# Properties predicted by machine learning for possibly hypothetical materials (not calculations)

| crystal | space group | theory | bulk modulus [GPa] |
|---|---|---|---|
| ScMnBeAl | F4̄3m, no. 216 | ML-r2SCAN meta-GGA | 87 |
| SrMg₃Sn₂ | C2/m, no. 12 | ML-r2SCAN meta-GGA | 40.0 |